Estimated by a model fitted to DFT

Within ML-predicted HSE06, substitutional P on the Si sublattice next to a Ti_Si substitution in Si2N2O (Cmc21) is found to have a binding energy of the 0 complex of 1.22 eV.

Within surrogate HSE06, a single As atom replacing Hf with C occupying one O site as its nearest neighbour in baddeleyite-type HfO2 is found to have a pair binding energy at total charge -5 of -0.66 eV.

Within ML-predicted HSE06, Si on O's site next to Y on Al's site in alpha-Al2O3 (R-3c) is found to have a binding energy for Si_O(+4) + Y_Al(0) → Si_O–Y_Al(+4) of 1.22 eV.

Substitutional As on the In site as a nearest neighbour of substitutional Fe on the In site in zinc-blende InP was studied in ML-predicted HSE06 (remark: shallow levels aren't counted), where its transition level above valence band (+1/0) equals 0.87 eV.

Within ML-HSE06, a complex of one Cu atom in place of a host Hf atom and Li at an interstitial site at nearest-neighbour separation in Hf0.5Zr0.5O2 in hafnia's polar orthorhombic form, with Hf and Zr in alternate (001) planes is found to have a neutral binding energy of 5.39 eV.

Within estimated HSE06, a Ni_i interstitial beside an Al atom occupying a Zr site in monoclinic ZrO2 is found to have a binding energy (positive if they attract) (Al_Zr(-1) + Ni_i(0) → Al_Zr–Ni_i(-1)) of 0.82 eV.

Within ML-predicted HSE06, F on S's site next to N on S's site in tungstenite (WS2) (P63/mmc) is found to have a binding energy (positive if they attract) (between neutral defects) of 1.38 eV.

Within ML-estimated HSE06, a complex of Mo substituting for Ga and substitutional In on the Ga site at nearest-neighbour separation in beta-Ga2O3 (remark: shallow levels aren't counted) is found to have a transition level above valence band (+3/+2) of 1.31 eV.

A complex of an Au atom occupying a C site and Cl substituting for C in 4H-SiC was studied in ML-predicted HSE06, where its pair binding energy (Au_C(-1) + Cl_C(+3) → Au_C–Cl_C(+2)) equals 1.82 eV.

The I-on-Si substitution in the first coordination shell of one Ni atom in an interstitial position in zinc-blende SiGe (an ordered alloy) was studied in ML-HSE06, where its energy released by the reaction I_Si(0) + Ni_i(0) → I_Si–Ni_i(0) equals 0.34 eV.

Within ML-HSE06, a nearest-neighbor pair of a H_i interstitial and a P_Sn substitution in rutile SnO2 is found to have a binding energy (Fermi level at the conduction band's bottom) of 0.13 eV.

Within surrogate r2SCAN, Ni on Zn moving with a neighbouring V_Zn [0] in ZnO (wurtzite) is found to have a migration barrier of 1.22 eV.

Within ML-HSE06, a complex of a Zr atom occupying a Ga site and a H interstitial in α-GaN is found to have an equilibrium binding energy at the conduction band's bottom of 1.21 eV.

The As_N substitutional defect next to an extra Fe atom between lattice sites in wurtzite AlN was studied in ML-HSE06 (remark: shallow levels aren't counted), where its transition level below conduction band (+1/0) equals 2.14 eV.

Within surrogate HSE06, Ti replacing a Ge atom beside P in place of one Ge atom in hexagonal GeO2 (remark: shallow levels aren't counted) is found to have a E_C − ε(+1/-1) of 0.4 eV.

Within ML-HSE06, the W_Si substitutional defect in the first coordination shell of one C atom in place of a host Si atom in hafnon, HfSiO4 (remark: shallow levels aren't counted) is found to have a +2/+1 level, VBM-referenced of 3.56 eV.